Machine-learning estimates, not calculations

NaErS2(0001) (R-3m)/Ta3N5(001) (Cmcm) interface
functional: ML-estimated r²SCAN+rVV10
interfacial work of separation: 1.06 J/m^2

Co(10-10) (P6_3/mmc)/SrO(100) (Fm-3m) interface
functional: ML-estimated r²SCAN+rVV10
remark: this method failed a lab check: work of separation
interfacial work of separation: 0.85 J/m^2

Fe(110) (Im-3m)/TbAs(100) (Fm-3m) interface
functional: ML-estimated r²SCAN+rVV10
interfacial work of separation: 2.32 J/m^2

Tc(0001) (P6_3/mmc)/TiO2(101) (I4_1/amd) interface
functional: ML-estimated r²SCAN+rVV10
remark: this method failed a lab check: work of separation
interfacial work of separation: 1.52 J/m^2